Neural-network predictions for known or invented materials (not simulated directly).

We ran ML-r²SCAN+rVV10 on monolayer GaSe supported on MoSi<sub>2</sub>(110) and found that its unrelaxed work of adhesion is 0.56 J m-2.
We ran ML-r²SCAN+rVV10 on the Co<sub>2</sub>Sn<sub>3</sub>Te<sub>3</sub> (0001) surface [R-3] and found that its surface energy γ is 0.94 J m-2.
When ZrNi3 [Pm-3m] is calculated with ML-PBEsol with spin–orbit coupling, the electron-phonon resistivity at 300 K is 14.6 micro-ohm cm.
When the (11-20) surface of SiBCP [P3m1] is calculated with ML-r2SCAN, the ionisation energy is 5.40 eV.
When amorphous Ga70Sc16Sr14 oxynitride with 9% N is calculated with ML-r2SCAN (remark: a learned potential made the glass), the formation energy E<sub>f</sub> is -2.42 eV/atom.
We ran ML-r²SCAN+U on Na<sub>4</sub>PdO<sub>4</sub> [P-1] and found that its formation energy per atom is -1.28 eV/atom.
We ran ML-r2SCAN on K2Li4SbAs [Pmm2] and found that its orientation-averaged linear expansion coefficient α(300 K) is 27.9 ppm/K.
When a film of P-1 HfZrO<sub>4</sub>(001) [baddeleyite (001)] on Fd-3m Ge(100), lattice match 2 is calculated with ML-r²SCAN+rVV10 with HSE06 band edges, the VBM of HfZrO<sub>4</sub> relative to Ge is -4.13 eV.
When LaSc<sub>7</sub>Ge<sub>2</sub>B<sub>4</sub>C<sub>4</sub> [Pm] is calculated with ML-r2SCAN (remark: without LO-TO splitting), the highest Γ-point phonon frequency is 1036 cm⁻¹.
When Mg2Y on GaSb(001) is calculated with ML-r²SCAN with HSE06 band edges (remark: this method failed a lab check), the Schottky barrier to the conduction band is 0.13 eV.
When Cs<sub>3</sub>CuO<sub>3</sub> [C2/m] is calculated with ML-r²SCAN+U, the formation energy per atom is -1.18 eV/atom.
When Zr<sub>6</sub>C<sub>2</sub>OP<sub>3</sub> [C2/m] is calculated with ML-r2SCAN, the formation energy per atom is -1.56 eV/atom.
When the alpha-Mg<sub>3</sub>As<sub>2</sub> (111) surface is calculated with an ML model of the study of adsorption in HSE06+D4 (starting from r²SCAN+rVV10's structures), the ΔE_S* (HSE06+D4) is -0.41 eV.
We ran ML-HSE06 with spin–orbit coupling on the Al<sub>0.25</sub>Ga<sub>0.75</sub>As<sub>0.1875</sub>Sb<sub>0.8125</sub>/GaSb heterojunction (substrate: AlAs<sub>0.25</sub>Sb<sub>0.75</sub>(110)) (remark: this method failed a lab check) and found that its VBM of Al<sub>0.25</sub>Ga<sub>0.75</sub>As<sub>0.1875</sub>Sb<sub>0.8125</sub> relative to GaSb is -0.26 eV.
We ran ML-r²SCAN+rVV10 on the (110) surface of Cu2ZnSiS4 [Pmn21] and found that its surface energy γ is 0.45 J m-2.
When Sc<sub>2</sub>Ru<sub>6</sub>As [Fm-3m] is calculated with ML-r2SCAN, the estimated VBM–CBM gap is 0.00 eV.
We ran ML-r²SCAN+rVV10 on LaBi5As3Se6S5 [Fmm2] and found that its bulk modulus B is 40.8 GPa.
When GaAg<sub>2</sub>Ge<sub>2</sub> [R3m] is calculated with ML-r²SCAN, quasi-harmonic to first order, the average linear CTE at 300 K (r2SCAN) is 19.1 ppm/K.
We ran ML-r²SCAN+rVV10 on melt-quenched amorphous Ti<sub>0.55</sub>Si<sub>0.45</sub>O<sub>2</sub> (remark: a learned potential made the glass) and found that its ΔE<sub>f</sub> is -3.12 eV/atom.
When O vacancy in SrLaAgO3 [P21/m] is calculated with ML-HSE06 (remark: further charges may be stable), the (+/0) thermodynamic transition level above the valence band edge is 2.09 eV.
We ran ML-HSE06 on F<sub>O</sub> in KNa<sub>2</sub>BO<sub>3</sub> [Pmmn] (remark: further charges may be stable) and found that its (+/0) thermodynamic transition level above the valence band edge is 4.12 eV.
When Sr<sub>3</sub>O(GeO<sub>4</sub>) [I4/mcm] is calculated with ML-r2SCAN, the m<sub>h</sub> is 1.70 m_e.
When AgNi2MnY4N4 [Cm] is calculated with ML-r2SCAN, the plasma frequency is 2.23 eV.
We ran ML-r²SCAN+rVV10 on Ca<sub>2</sub>SnSiAs<sub>4</sub> [I-4] and found that its conduction-band effective mass is 0.69 m_e.
When PSb(SeO<sub>3</sub>)<sub>4</sub> [P2<sub>1</sub>/c] is calculated with ML-HSE06, the estimated VBM–CBM gap is 4.23 eV.
We ran ML-HSE06 on melt-quenched amorphous Sc<sub>0.67</sub>Si<sub>0.29</sub>Y<sub>0.04</sub>O<sub>1.645</sub> (remark: a learned potential made the glass) and found that its estimated E<sub>gap</sub> (incl. tail states) is 5.41 eV.
When a film of I-42d CuGaS<sub>2</sub>(103) on Cmc2<sub>1</sub> Nd<sub>4</sub>CO<sub>4</sub>(110) is calculated with ML-r²SCAN+rVV10 with HSE06 band edges (remark: 4f levels left out), the VBM of CuGaS<sub>2</sub> relative to Nd<sub>4</sub>CO<sub>4</sub> is -0.44 eV.
We ran ML-r2SCAN on SrCuMn2Se4 [Cmcm] and found that its plasma frequency is 1.76 eV.
When Ni<sub>2</sub>Pt<sub>2</sub>SnSi [P4mm] is calculated with ML-r2SCAN, the plasma frequency is 3.48 eV.
When Sr(O2)Br2 [C2/m] is calculated with ML-HSE06, the estimated VBM–CBM gap is 4.15 eV.
When the Sr<sub>53</sub>Sn<sub>27</sub> (211) surface [F-43m] is calculated with ML-r2SCAN, the surface energy γ is 0.59 J m-2.
When the GaSb/Al<sub>0.5625</sub>Ga<sub>0.4375</sub>As<sub>0.4375</sub>Sb<sub>0.5625</sub> heterojunction (substrate: InP(001)) is calculated with ML-HSE06 with spin–orbit coupling (remark: this method failed a lab check), the VBM of GaSb relative to Al<sub>0.5625</sub>Ga<sub>0.4375</sub>As<sub>0.4375</sub>Sb<sub>0.5625</sub> is 0.67 eV.